Machine-learning estimates, not calculations

ML-predicted HSE06 run on m-HfO2, Mo_Hf-V_Hf complex (remark: shallow levels aren't counted) finished: ε(-4/-5) above the valence band maximum = 5.49 eV